Values estimated by a neural network for possibly hypothetical materials

monolayer GaS on RhTe2 was studied in ML-r²SCAN+rVV10, where its unrelaxed interfacial cleavage energy equals 0.24 J/m². monolayer GeS on Fe(110) was studied in ML-r²SCAN+rVV10, where its unrelaxed interfacial cleavage energy equals 3.27 J/m². the In(001)/1L SnS<sub>2</sub> contact was studied in ML-r²SCAN+rVV10, where its unrelaxed interfacial cleavage energy equals 0.86 J/m². the IrTe<sub>2</sub>/1L SnS contact was studied in ML-r²SCAN+rVV10, where its unrelaxed interfacial cleavage energy equals 0.39 J/m². the Pb(100)/1L MoSe<sub>2</sub> contact was studied in ML-r²SCAN+rVV10, where its unrelaxed interfacial cleavage energy equals 0.38 J/m². monolayer MoTe2 on Pt(111) was studied in ML-r²SCAN+rVV10, where its unrelaxed interfacial cleavage energy equals 1.41 J/m². the W(111)/1L MoS<sub>2</sub> contact was studied in ML-r²SCAN+rVV10, where its unrelaxed interfacial cleavage energy equals 2.20 J/m². the ZrTe<sub>2</sub>/1L PdSe<sub>2</sub> contact was studied in ML-r²SCAN+rVV10, where its unrelaxed interfacial cleavage energy equals 0.26 J/m².